{"compound": "ThCu4Zn", "space_group": "F-43m", "system": "(111) surface", "method": "ML-RPBE", "carbon adsorption energy calculated with the RPBE functional [eV]": 2.97}
{"compound": "(10-10)-oriented hexagonal InSi2 surface", "space_group": "P6_3/mmc", "method": "ML-RPBE", "sulfur adsorption energy calculated with the RPBE functional [eV]": -0.71}
{"compound": "(001)-oriented tetragonal Bi2CaO4 surface", "space_group": "P4/ncc", "method": "ML-BEEF-vdW, on RPBE's structures", "ΔE_ads of H* (DFT, BEEF-vdW) [eV]": 0.66}
{"compound": "(100)-oriented triclinic Co8Hf24ScZr7 surface", "space_group": "P-1", "method": "ML-BEEF-vdW, on RPBE's structures", "ΔE_ads of O* (DFT, BEEF-vdW) [eV]": -3.35}
{"compound": "(100)-oriented tetragonal Ag2GeSrTe4 surface", "space_group": "I-4", "method": "an ML model of the study of adsorption in HSE06+D4 (starting from r²SCAN+rVV10's structures)", "CO adsorption energy (HSE06+D4) [eV]": -0.40}
{"compound": "Ni7InAs2", "space_group": "I4/mmm", "system": "(001) surface", "method": "ML-RPBE", "OH adsorption energy (RPBE) [eV]": 0.21}
{"compound": "ScCoFe3", "space_group": "I4mm", "system": "(100) surface", "method": "ML-RPBE", "hydrogen adsorption energy calculated with the RPBE functional [eV]": -0.64}
{"compound": "CuHg2S3", "space_group": "Imm2", "system": "(010) surface", "method": "ML-r2SCAN meta-GGA", "S adsorption energy (r2SCAN) [eV]": 0.61}
{"compound": "(111)-oriented tetragonal NRhSr surface", "space_group": "P4_2/mmc", "method": "ML-RPBE", "sulfur adsorption energy calculated with the RPBE functional [eV]": -1.76}
{"compound": "(10-10)-oriented trigonal Pt2Ta5V surface", "space_group": "P31m", "method": "ML-RPBE", "oxygen adsorption energy calculated with the RPBE functional [eV]": -2.59}
{"compound": "KAgAs2", "space_group": "P4/nmm", "system": "(001) surface", "method": "an ML model of the study of adsorption in HSE06+D4 (starting from r²SCAN's structures)", "CO adsorption energy (HSE06+D4) [eV]": -0.21}
{"compound": "(12-2)-oriented triclinic C26H46Si2 surface", "space_group": "P-1", "method": "ML-RPBE", "hydrogen adsorption energy calculated with the RPBE functional [eV]": 0.60}